compound, symmetry, system, theory, result
ScCu2BiCl2O4, "P21, monoclinic", at 300 K, ML-r²SCAN, κL (isotopically pure) 2.3 W m-1 K-1
Y2ScNbO7, "Imma, orthorhombic", at 300 K, ML-r²SCAN, κL (isotopically pure) 1.9 W m-1 K-1
Ba3Li9Sb2As3, "Pnma, orthorhombic", -, ML-r²SCAN, "average lattice thermal conductivity κL at 300 K without isotope scattering (Boltzmann transport equation, r2SCAN) 1.3 W m-1 K-1"
ordered Na0.5Li0.5ZnAs, "I-42d, tetragonal", -, ML-r²SCAN+rVV10, "average lattice thermal conductivity κL at 300 K without isotope scattering (Boltzmann transport equation, r2SCAN) 2.6 W m-1 K-1"
Be2TiSnO6, "P1, triclinic", at 300 K, ML-r²SCAN, κL (isotopically pure) 12 W m-1 K-1
SrZn(CO3)2, "Cm, monoclinic", at 300 K, ML-r²SCAN, κL (isotopically pure) 1.6 W m-1 K-1
CaLaGa3O7, "P1, triclinic", at 300 K, ML-r²SCAN, κL (isotopically pure) 1.4 W m-1 K-1
Tm3Ti2ClO7F2, "C2/c, monoclinic", temperature: 300, ML-r²SCAN, "average lattice thermal conductivity κL at 300 K without isotope scattering (Boltzmann transport equation, r2SCAN) 3 W m-1 K-1"
Sr2LuSbO6, P21/c, at 300 K, ML-r²SCAN, κL (isotopically pure) 4 W m-1 K-1
RbInSe2, I4/mcm, -, ML-r²SCAN, "average lattice thermal conductivity κL at 300 K without isotope scattering (Boltzmann transport equation, r2SCAN) 1.8 W m-1 K-1"
HfSc2Ta2ZnO11, I41md, at 300 K, ML-r²SCAN, κL (isotopically pure) 4 W m-1 K-1
AlCr2O3, "Pmmn, orthorhombic", -, ML-r²SCAN, "average lattice thermal conductivity κL at 300 K without isotope scattering (Boltzmann transport equation, r2SCAN) 20 W m-1 K-1"